Estimates, from a fitted model

compound | ML-estimated band gap [eV]
RbNi2Ge0.24BI2N2.76 [R32]: 2.12
KNd₀.₀₃Y₀.₉₇Te₂: 2.39
Cu₁.₉₅Ni₀.₀₅O [Pn-3m]: 2.29
ZrDy₄Cs₄Se₄O₆: 2.99
HgScCsSe₃: 2.17
Hf₃La₂BaO₁₀: 5.13
Gd2.7Er0.3GaO6: 5.33
AsInLi: 0.48
HfHo₂Se₅: 0.81
Ni₀.₉₅Nb₀.₀₅O: 3.66
MoKTaO₆: 3.34
Cs0.85K0.15BiS2 [P21/c]: 1.42
Nb₂Cs₃Se₁₁F: 1.48
EuY₂O₄: 2.74
CsAg8(B7O12)3: 3.73
P₄Ge₂WCl₆O₄: 2.28
HgY₂S₄: 1.96
Cr₅NaS₈: 1.08
Mg₅SrSb₄: 0.97
SrFeAsO: 0.37
Cs3S3BrO8: 5.60
AsNO: 3.57
Ce₀.₂Y₀.₈PdBi: 0.15
As₀.₉₂P₀.₀₈: 0.66
Cu1.9175Tl1.0325SbSe4: 0.84
TlLaTe2: 1.26
Sr₂ZnO₂Pr₂Se₂: 1.71
CdSO₃.₉₄I₀.₀₆: 5.60
Cs₂AgBiBr₅.₇I₀.₃: 2.19
Cu₃SrTeO₇: 1.88
Ca₁₂Ge₁₇B₈O₅₈: 5.46
SnSe₁.₇S₀.₃ [R3m]: 1.28